Machine-learning estimates, not calculations

estimated r2SCAN+rVV10 predicts that aluminum phosphate (10-10) (P3121) on CaPdF6 (01-12) (R-3) has a W_sep of 0.92 J/m^2.
estimated r2SCAN+rVV10 predicts that a tantalum (110)/nickel monosilicide (111) (MnP structure) stack (remark: this method has passed no lab check, and failed one on pairs that react) has a W_sep of 4.45 J/m^2.